However they are worded, all statements below give machine-learned estimates of the named method's results, not calculations or measurements. Some random noise has been added.

The segregation energy (dopant energy at the best interface site minus that inside the semiconductor) for an extra O atom between lattice sites at the interface between V3Sn and Si(111) (remark: an idealized interface), according to estimated r²SCAN, is -0.41 eV.
For α-Ge containing Li at an interstitial site attached to the In2V complex (remark: all defects neutral), we find the estimated HSE06 stepwise interstitial binding energy to be about 1.3 eV.
The estimated HSE06 prediction for the E_bind for neutral defects (isolated defects minus complex) of a Ta interstitial defect adjacent to an Ag interstitial defect in Si-I is 0.6 eV.
Method: estimated r²SCAN; property: segregation energy (negative when the best interface site is more stable than a site inside the semiconductor); structure: the B_i defect at the interface of SiGe(110) with an overlayer of Tm (remark: an idealized interface); value: -2.80 eV.
The binding energy (positive if they attract) (between neutral defects) for a Sc_i-Co_Ge pair in zinc-blende SiGe (alloy in an ordered configuration), according to estimated HSE06, is 2.3 eV.
Within the estimated r²SCAN approximation, the best-site segregation energy (interface minus semiconductor interior) for B occupying one Si site in the interfacial region of CoSi/Si(110) (remark: an idealized interface) takes the value -0.5 eV.
Our estimated HSE06 estimate of the complex binding energy for neutral pair from neutral constituents (energy cost of separating the pair) for the W-Pd pair (W_Si–Pd_Si) in diamond cubic Si is 0.7 eV.
For a system consisting of Ga occupying one Si site at the interface between K and Si(100) (remark: an idealized interface), the estimated r²SCAN dopant segregation energy (positive if the dopant prefers the semiconductor interior to every interface site) is -1.3 eV.
In estimated r2SCAN+rVV10, the relaxed separation energy per unit area associated with In(101) in contact with Al-terminated LiAlO2(101) (γ-LiAlO2 type) across an interface containing 9.6 Si atoms per square nanometre (remark: this method failed a lab check: a work of adhesion's change between two substrates) is 1.3 J m⁻².
System: the Ta_i–Mo_Ga center in GaSb; functional: estimated HSE06; binding energy E_b (positive if bound) for neutral pair from neutral constituents: about 2.1 eV.
The estimated r²SCAN prediction for the segregation energy (best interface site versus semiconductor bulk, negative values favour pile-up) of the H_i defect at the interface that SiGe(100) forms with a-Hf0.7Al0.3O1.59N0.18 (remark: an idealized interface; a learned potential made the glass) is about -0.8 eV.
Method: estimated HSE06; property: association energy (positive = bound) for neutral defects; structure: the sulfur–tantalum complex (S_O–Ta_N) in sinoite (N2OSi2); value: 1.1 eV.
Property: interstitial trapping energy (energy before capture minus energy after, neutral charge states throughout); system: the complex formed when a single Pt interstitial joins a vacancy with one Si on neighbouring lattice sites in germanium; estimated HSE06 value: 4.2 eV.
With the estimated r2SCAN+rVV10 functional, the relaxed work of separation (impurity left on the energetically preferred surface) for HfC(001) (rock salt type) covered first with 4.7 atoms of P per square nanometre and then with Ta(110) (remark: this method has passed no lab check, and failed one on pairs that react) works out to about 2.2 J m⁻².
This section concerns As on Se's site next to Be on W's site in 2H-WSe2 (P63/mmc), whose pair binding energy (neutral pair from neutral constituents, positive = bound) in estimated HSE06 is about 0.3 eV.
Density functional theory with estimated r²SCAN puts the solute segregation energy (energy with the dopant at its preferred interface site less that with it in the semiconductor) for N occupying one Si site at the plane of contact between a-Al2Hf2O7 and Si(100) (remark: an idealized interface; a learned potential made the glass) at about -2.1 eV.
The short answer is that the estimated r2SCAN+rVV10 relaxed interfacial work of separation for TiO2(110) (rutile structure) coated with Ga(010), with 1.0e15 N atoms per square centimetre at the boundary (remark: this method failed a lab check: a work of adhesion's change between two substrates) is about 0.68 J m⁻².
